Surrogate-model predictions

Within estimated HSE06, the As_Ga-Li_Ga pair in zinc-blende GaAs (space group F-43m) (remark: shallow levels aren't counted) is found to have a CBM-referenced depth of ε(0/-1) of 0.29 eV.
Within ML-estimated HSE06, a complex of Ti on the Al sublattice and a single Ta atom replacing Al at nearest-neighbour separation in α-Al2O3 (remark: shallow levels aren't counted) is found to have a transition level below conduction band (+2/+1) of 3.88 eV.
Within ML-estimated HSE06, a Cu_i interstitial next to interstitial O in 2H-MoS2 (remark: shallow levels aren't counted) is found to have an energy of the +1/0 transition below the conduction band bottom of 0.22 eV.
Boron replacing a titanium atom next to substitutional fluorine on the oxygen sublattice in rutile TiO2 was studied in ML-estimated HSE06 (remark: shallow levels aren't counted), where its charge transition level (+2/+1) below the conduction band minimum equals 2.97 eV.
O on C's site next to interstitial Mn in 4H-SiC was studied in estimated HSE06 (remark: shallow levels aren't counted), where its E_C − ε(+3/+2) equals 2.6 eV.
A nearest-neighbor pair of a Ti atom occupying a Zn site and a Fe atom occupying a Zn site in zinc-blende ZnSe was studied in ML-predicted HSE06 (remark: shallow levels aren't counted), where its charge transition level (+1/0) below the conduction band minimum equals 0.8 eV.
Within surrogate HSE06, an interstitial F atom next to the Na_Ga substitutional defect in monoclinic Ga2O3 (remark: shallow levels aren't counted) is found to have a transition level below conduction band (+1/0) of 3.51 eV.
Substitutional sodium on the gallium sublattice beside an iron atom occupying a gallium site in wurtzite GaN (space group P63mc) was studied in ML-HSE06 (remark: shallow levels aren't counted), where its charge transition level (-1/-2) below the conduction band minimum equals 1.88 eV.
Within estimated HSE06, B on the N sublattice paired with F substituting for N at nearest-neighbour distance in h-BN (space group P63/mmc) (remark: shallow levels aren't counted) is found to have a +2/+1 level below the conduction band minimum of 4.42 eV.
Antimony replacing a silicon atom next to a copper atom at an interstitial site in silicon was studied in ML-predicted HSE06 (remark: shallow levels aren't counted), where its CBM-referenced depth of ε(+2/+1) equals 0.51 eV.